Tb6Te3SeN2O2 (#12), terbium–nitrogen anti-site defect pair, charge: 0
functional: ML-DFT (r2SCAN)
site-exchange energy for two neighboring atoms: 9.15 eV

SnMg2Ba (#62), tin–magnesium anti-site defect pair, charge: 0
functional: ML-DFT (r2SCAN)
site-exchange energy for two neighboring atoms: 1.06 eV

HgSr2O3 (#71), strontium–mercury anti-site defect pair, charge: 0
functional: ML-DFT (r2SCAN)
site-exchange energy for two neighboring atoms: 1.67 eV

BaCo2P4O14 (#2), phosphorus–barium anti-site defect pair, charge: 0
functional: ML-r2SCAN+U
site-exchange energy for two neighboring atoms: 7.27 eV

Co7Sc3B2 (#194), scandium–boron anti-site defect pair, charge: 0
functional: ML-DFT (r2SCAN)
site-exchange energy for two neighboring atoms: 3.00 eV

WRuO4N (#5), ruthenium–nitrogen anti-site defect pair, charge: 0
functional: ML-DFT (r2SCAN)
site-exchange energy for two neighboring atoms: 4.56 eV

ZrAl (Cmcm), Al and Zr on each other's sites, charge: 0
functional: ML-DFT (r2SCAN)
site-exchange energy for two neighboring atoms: 2.44 eV

In2ZnRb2S5 (#8), rubidium–zinc anti-site defect pair, charge: 0
functional: ML-DFT (r2SCAN)
site-exchange energy for two neighboring atoms: 2.13 eV

HfY2Si2 (#127), yttrium–hafnium anti-site defect pair, charge: 0
functional: ML-DFT (r2SCAN)
site-exchange energy for two neighboring atoms: 0.62 eV

lanthanum monogermanide (#63), germanium–lanthanum anti-site defect pair, charge: 0
functional: ML-DFT (r2SCAN)
site-exchange energy for two neighboring atoms: 4.70 eV

Sn2Mn2Ca (#139), tin–manganese anti-site defect pair, charge: 0
functional: ML-DFT (r2SCAN)
site-exchange energy for two neighboring atoms: 1.88 eV

SnMnF6 (#225), manganese–tin anti-site defect pair, charge: 0
functional: ML-r2SCAN+U
site-exchange energy for two neighboring atoms: 2.15 eV

RuZn (#221), ruthenium–zinc anti-site defect pair, charge: 0
functional: ML-DFT (r2SCAN)
site-exchange energy for two neighboring atoms: 0.38 eV

ZnMgY (#189), magnesium–zinc anti-site defect pair, charge: 0
functional: ML-DFT (r2SCAN)
site-exchange energy for two neighboring atoms: 0.65 eV

BiZnMn4 (#2), bismuth–zinc anti-site defect pair, charge: 0
functional: ML-DFT (r2SCAN)
site-exchange energy for two neighboring atoms: 0.84 eV

Cu2GePt8W (#31), copper–germanium anti-site defect pair, charge: 0
functional: ML-DFT (r2SCAN)
site-exchange energy for two neighboring atoms: -0.01 eV

Al4RuLa (#67), ruthenium–lanthanum anti-site defect pair, charge: 0
functional: ML-DFT (r2SCAN)
site-exchange energy for two neighboring atoms: 4.28 eV

Sn3Al5Ca4Sr4 (#194), aluminum–strontium anti-site defect pair, charge: 0
functional: ML-DFT (r2SCAN)
site-exchange energy for two neighboring atoms: 2.09 eV

Ag3Mn (#139), silver–manganese anti-site defect pair, charge: 0
functional: ML-DFT (r2SCAN)
site-exchange energy for two neighboring atoms: -0.03 eV

BaNiSn (P63/mmc), Ni and Sn on each other's sites, charge: 0
functional: ML-r2SCAN+rVV10
site-exchange energy for two neighboring atoms: 1.75 eV

Nb2Cu2O7 (#15), copper–niobium anti-site defect pair, charge: 0
functional: ML-DFT (r2SCAN)
site-exchange energy for two neighboring atoms: 2.39 eV

SnNi7P2 (#139), nickel–phosphorus anti-site defect pair, charge: 0
functional: ML-DFT (r2SCAN)
site-exchange energy for two neighboring atoms: 2.63 eV

delta-Al3FeSi2 (#60), aluminum–silicon anti-site defect pair, charge: 0
functional: ML-DFT (r2SCAN)
site-exchange energy for two neighboring atoms: 0.30 eV

Zn2SrGe2O7 (#63), germanium–zinc anti-site defect pair, charge: 0
functional: ML-DFT (r2SCAN)
site-exchange energy for two neighboring atoms: 1.62 eV